Learned estimates of DFT results (not first-principles results):

At the ML-r²SCAN level, cubic Ti<sub>4</sub>NbAl<sub>2</sub>NiC<sub>3</sub> in Fd-3m shows a saturation magnetisation μ_0M_s of 0.031 T.
According to ML-r²SCAN, monoclinic NaBeN in P2<sub>1</sub>/c has a summed IR intensity ΣI_IR of 2321 km/mol.
According to ML-r2SCAN+rVV10, hexagonal Ba<sub>7</sub>Sc<sub>2</sub>Cu<sub>21</sub>Te<sub>24</sub> in P6<sub>3</sub>/m has a R at the reflectance dip of 28.7 %.
According to ML-r²SCAN, monoclinic La<sub>2</sub>PtGaIn in P2<sub>1</sub>/m has a g(E<sub>F</sub>) of 0.596 per eV per atom.
At the ML-r²SCAN level, triclinic AlNb(IO<sub>4</sub>)<sub>2</sub>(SO<sub>4</sub>) in P-1 shows an average phonon frequency of 433 cm-1.
According to ML-r2SCAN+rVV10 with HSE06 band edges, Rb<sub>Zn</sub> in rhombohedral Rb<sub>4</sub>ZnP<sub>2</sub> in R-3m (growth conditions most conducive to defect formation) (remark: further charges may be stable) has a formation energy at the VBM for charge state -1 of 2.60 eV.
According to ML-r2SCAN+rVV10 shifted to the HSE06 gap, cubic Fr<sub>2</sub>LiAlI<sub>6</sub> in Fm-3m has an E<sub>onset</sub> (direct absorption, α = 1/μm) of 2.62 eV.
According to ML-r²SCAN, hexagonal CaPbO<sub>3</sub> in P6<sub>3</sub>22 has a valence-band density-of-states effective mass of 7.9 m_e.
According to ML-r2SCAN shifted to the HSE06 gap, cubic Ra<sub>2</sub>FeSbO<sub>6</sub> in Fm-3m has a n(589 nm) of 2.21.
At the ML-r²SCAN level, tetragonal NbPt<sub>9</sub>Ga<sub>2</sub> in P4/mmm shows a CIE 1976 lightness of 82.6.
According to ML-r2SCAN + SOC, orthorhombic CaIn<sub>4</sub>Se<sub>7</sub> in Pmn2<sub>1</sub> has a conduction-electron spin splitting of 0.0 meV.
According to ML-r²SCAN, Bi4Nb5Ir in C2/m has an average speed of sound of 1.86 km s⁻¹.